Surrogate-model predictions

Q: What does estimated r²SCAN+rVV10 give for distrontium germanide (010) covered by fcc cobalt(100) (remark: this method failed a lab check: work of separation)?
A: The separation work is 2.21 J m⁻².

Task: estimate the estimated r²SCAN+rVV10 result for lithium telluride (110) covered by nickel antimonide (10-11) (remark: this method failed a lab check: work of separation).
Answer: separation work 0.85 J m⁻²

Task: estimate the estimated r²SCAN+rVV10 result for P213 PdGa(100) on Fddd TiSi2(111).
Answer: separation work 1.99 J m⁻²

Q: What does estimated r²SCAN+rVV10 give for I4/mmm Gd2BiO2(103) on Fm-3m VH2(111)?
A: The separation work is 1.13 J m⁻².

Task: estimate the estimated r²SCAN+rVV10 result for gallium antimonide (110) covered by barium stannate (110).
Answer: separation work 1.37 J m⁻²

Task: estimate the estimated r²SCAN+rVV10 result for P63/mmc C(0001) on Pnma BaCu2Se2(001) (remark: this method failed a lab check: work of separation).
Answer: separation work 0.4 J m⁻²

Q: What does estimated r²SCAN+rVV10 give for rubidium sulfide (111) covered by tetragonal molybdenum dioxide (100) (remark: this method failed a lab check: work of separation)?
A: The separation work is 0.5 J m⁻².

Task: estimate the estimated r²SCAN+rVV10 result for molybdenum diselenide (0001) covered by Ba2NF(0001).
Answer: separation work 0.37 J m⁻²

Task: estimate the estimated r²SCAN+rVV10 result for neodymium oxychloride (001) covered by ruthenium disulfide (100).
Answer: separation work 0.94 J m⁻²

Task: estimate the estimated r²SCAN+rVV10 result for Pnma MoGe2(001) on Fm-3m Cu(111).
Answer: separation work 2.99 J m⁻²

Q: What does estimated r²SCAN+rVV10 give for Im-3m Ta(111) on Pm-3m ZrIr3(100)?
A: The separation work is 6.05 J m⁻².

Task: estimate the estimated r²SCAN+rVV10 result for sodium yttrium sulfide (0001) covered by tantalum arsenide (101) (remark: this method failed a lab check: work of separation).
Answer: separation work 0.45 J m⁻²

Task: estimate the estimated r²SCAN+rVV10 result for a film of nickel(001) on calcium titanate (001) (remark: this method failed a lab check: a work of adhesion's change between two substrates).
Answer: ideal work of separation (W_sep) 1.6 J m⁻²

Q: What does estimated r²SCAN+rVV10 give for holmium monotelluride (100) covered by dihafnium sulfide (0001)?
A: The separation work is 2.11 J m⁻².

Task: estimate the estimated r²SCAN+rVV10 result for P42/nmc HfO2(101) on Fm-3m PrN(100).
Answer: separation work 1.01 J m⁻²

Task: estimate the estimated r²SCAN+rVV10 result for I4/mcm V5Si3(110) on Pm-3m YZn(100).
Answer: separation work 3.41 J m⁻²

Q: What does estimated r²SCAN+rVV10 give for Fm-3m RbBr(100) on Pm-3m LaAlO3(100)?
A: The separation work is 0.43 J m⁻².

Task: estimate the estimated r²SCAN+rVV10 result for P63mc ZnO(0001)A on 4H SiC(0001)B.
Answer: separation work 5.78 J m⁻²

Task: estimate the estimated r²SCAN+rVV10 result for NbRh3(110) covered by nickel antimonide (0001).
Answer: separation work 4.17 J m⁻²

Task: estimate the estimated r²SCAN+rVV10 result for P21/c MoO2(10-1) on P63/mmc Co(0001).
Answer: separation work 2.1 J m⁻²

Q: What does estimated r²SCAN+rVV10 give for PtSn2(110) covered by molybdenum digermanide (001)?
A: The separation work is 2.1 J m⁻².

Q: What does estimated r²SCAN+rVV10 give for a film of indium(101) on diniobium carbide (0001) (remark: this method has passed no lab check, and failed one on pairs that react)?
A: The ideal work of separation (W_sep) is 3.27 J m⁻².

Task: estimate the estimated r²SCAN+rVV10 result for tantalum diboride (10-11) covered by tantalum diantimonide (001).
Answer: separation work 2.79 J m⁻²

Q: What does estimated r²SCAN+rVV10 give for Ru(0001) on LaScO3(001) (orthorhombic perovskite structure) (remark: this method failed a lab check: a work of adhesion's change between two substrates)?
A: The ideal work of separation (W_sep) is 1.76 J m⁻².